Learned estimates of DFT results.

compound & space group & theory & CIELAB lightness L* \\
\hline
Ca$_{12}$Y$_{6}$Al$_{2}$Zn$_{6}$In & Immm, No. 71 & ML-r²SCAN & 79 \\
Sn$_{2}$Pt$_{2}$In & P4/mbm, No. 127 & ML-r²SCAN & 83 \\
Zr$_{7}$TlInN$_{4}$ & Cmmm, No. 65 & ML-r²SCAN & 78 \\
Mg$_{5}$Ta$_{6}$Ga$_{7}$Pd & Pmm2, No. 25 & ML-r²SCAN & 78 \\
Sr$_{2}$Y$_{9}$In$_{9}$Ir$_{6}$Pt & P-62m, No. 189 & ML-r²SCAN & 76 \\
Ge$_{7}$Bi$_{3}$ & Cmmm, No. 65 & ML-r²SCAN+rVV10 & 84 \\
LaHf$_{15}$PdC$_{7}$ & P4mm, No. 99 & ML-r²SCAN & 72 \\
Ca3RuSn12 & P4/mmm & ML-r²SCAN & 89 \\
Hf$_{3}$Pt$_{2}$ & R-3, No. 148 & ML-r²SCAN & 79 \\
Y$_{3}$Nb$_{2}$GaAsRu & I-42m, No. 121 & ML-r²SCAN & 77 \\
Ba$_{8}$Ca$_{2}$Ni$_{4}$Sn & R3, No. 146 & ML-r²SCAN+rVV10 & 75 \\
Sr$_{3}$In$_{2}$TiO$_{9}$ & P-4m2, No. 115 & ML-r²SCAN+U & 34 \\
Ba3Ca3U2Al20Co2 & Immm & ML-r²SCAN & 79 \\
Mn7Zn9Ni3Pt46 & P4/mmm & ML-r²SCAN & 84 \\
Ag3Sn4Ge3Sb2As12 & Imm2 & ML-r²SCAN+rVV10 & 78 \\
Sc$_{4}$CoAl & C2/c, No. 15 & ML-r²SCAN & 76 \\
YThU$_{3}$Si$_{8}$Rh$_{6}$ & I4/mmm, No. 139 & ML-r²SCAN & 76 \\
Y$_{6}$Sc$_{3}$CoTc$_{3}$Au$_{3}$ & Amm2, No. 38 & ML-r²SCAN & 79 \\
HoAgGe$_{3}$ & Cmmm, No. 65 & ML-r²SCAN & 80 \\
Sr$_{3}$CaAl$_{3}$Ag$_{7}$Sn$_{12}$ & Pmmm, No. 47 & ML-r²SCAN & 83 \\
Ta$_{3}$Pt$_{2}$B$_{4}$ & Immm, No. 71 & ML-r²SCAN & 77 \\
CoNiRh$_{2}$ & P4/mmm, No. 123 & ML-r²SCAN & 87 \\
Ca$_{5}$Ru & C2/m, No. 12 & ML-r²SCAN & 80 \\
Mg$_{2}$GaSi$_{3}$ & Fmmm, No. 69 & ML-r²SCAN & 79 \\